Estimates, from a fitted model

ML-estimated lattice contribution to the thermal conductivity [W/(m K)]:
BaCdPd2 | 1.75
Ca3ScZn6P7 | 3.65
Ga2Hg3Cl8 | 0.432
Nb0.8Ni0.08Co0.92Sb | 3.28
Pt0.97Rh0.03Zr2 | 3.44
InGeSe3 | 1.94
SiAsTe3 | 0.97
VFeP | 19.0
Yb2CuBi2Se7 | 1.02
InAgSn | 1.37
In0.94Fe4Sb4.828N7.242 | 4.57
DyGaSb2As2 | 1.84
Ti0.08Si2V0.92 | 13.0
Cu0.83Li0.17InTe2 | 2.24
Y12Co6Sn | 2.47
Bi6OsPt | 1.01